ML estimates (not simulated directly).

Task: estimate the ML-r2SCAN+rVV10 with HSE06 band edges result for WC (10-10) on a Bi$_{2}$O$_{2}$Se (112) substrate (remark: this method failed a lab check).
Answer: electron barrier -0.01 eV

Q: What does ML-r2SCAN+rVV10 with HSE06 band edges give for ErSb (100) on a t-ZrO$_{2}$ (001) substrate (remark: this method failed a lab check; 4f levels left out)?
A: The electron barrier is 0.93 eV.

Task: estimate the ML-r2SCAN+rVV10 with HSE06 band edges result for Pd (111) on a ZrS$_{3}$ (001) substrate (remark: this method failed a lab check).
Answer: electron barrier 0.36 eV

Task: estimate the ML-r2SCAN+rVV10 with HSE06 band edges result for BaAg$_{5}$ (10-10) on a SiC (110) [F-43m] substrate (remark: this method failed a lab check).
Answer: electron barrier 0.65 eV

Q: What does ML-r2SCAN+rVV10 with HSE06 band edges give for BaMoO$_{3}$ (100) on an AgYTe$_{2}$ (001) substrate (remark: this method failed a lab check)?
A: The electron barrier is 0.57 eV.

Task: estimate the ML-r2SCAN+rVV10 with HSE06 band edges result for Fm-3m LaSe(100) on R-3m LaCuO2(01-12) (remark: this method failed a lab check).
Answer: electron barrier 0.49 eV

Q: What does ML-r2SCAN+rVV10 with HSE06 band edges give for TiSi (210) on a KTbS$_{2}$ (10-14) substrate (remark: this method failed a lab check; 4f levels left out)?
A: The electron barrier is 0.89 eV.

Q: What does ML-r2SCAN+rVV10 with HSE06 band edges give for WSi$_{2}$ (001) on a BaNiF$_{6}$ (11-20) substrate (remark: this method failed a lab check)?
A: The electron barrier is 0.55 eV.

Q: What does ML-r2SCAN+rVV10 with HSE06 band edges give for SrPd$_{2}$ (100) on a Nb$_{2}$Se$_{9}$ (001) substrate (remark: this method failed a lab check)?
A: The electron barrier is 0.57 eV.

Task: estimate the ML-r2SCAN+rVV10 with HSE06 band edges result for Au (100) on a SnTe (100) substrate, lattice match 4 (remark: this method failed a lab check).
Answer: electron barrier 0.40 eV

Task: estimate the ML-r2SCAN+rVV10 with HSE06 band edges result for VN (100) on a RbSmSe$_{2}$ (10-11) substrate (remark: this method failed a lab check; 4f levels left out).
Answer: electron barrier 0.56 eV

Task: estimate the ML-r2SCAN+rVV10 with HSE06 band edges result for Hf$_{3}$AlN (021) on a NaInSe$_{2}$ (11-20) substrate, lattice match 2 (remark: this method failed a lab check).
Answer: electron barrier -0.17 eV